ML estimates for possibly hypothetical materials (not simulated directly).

According to ML-r²SCAN, CsCa2SeBr2F9 in P21 has a r2SCAN gap without the coupling of 2.88 eV. According to ML-r²SCAN, Na2BeO2 in P21/c has a r2SCAN gap without the coupling of 3.60 eV. At the ML-r²SCAN level, Cs8K4Cd3P6 in R-3m shows a r2SCAN gap without the coupling of 1.17 eV. According to ML-r²SCAN, C17H16ClIO in P21 has a r2SCAN gap without the coupling of 3.17 eV. According to ML-r²SCAN, LiCeIr2S4O16 in P-1 has a r2SCAN gap without the coupling of 1.40 eV. According to ML-r²SCAN, Rb3Ru2Cl9 in P63/mmc has a r2SCAN gap without the coupling of 0.59 eV. According to ML-r²SCAN, Rb2NiGeO4 in Pca21 has a r2SCAN gap without the coupling of 2.29 eV. According to ML-r²SCAN, RuGe in P213 has a r2SCAN gap without the coupling of 0.21 eV. According to ML-r²SCAN, HfTa(PO4)3 in R3c has a r2SCAN gap without the coupling of 4.39 eV. At the ML-r²SCAN level, ZnInAlTe2Se2 in C2 shows a r2SCAN gap without the coupling of 1.58 eV. At the ML-r²SCAN level, BaAg2GeSeS3 in P21/c shows a r2SCAN gap without the coupling of 1.04 eV. According to ML-r²SCAN, SrGa2S2Se2 in Cccm has a r2SCAN gap without the coupling of 2.68 eV.